Q: What does ML-HSE06 hybrid DFT give for LaLuTe3(102) (Pnma) (from the bulk band edges)?
A: The valence band maximum below the vacuum level is 5.07 eV.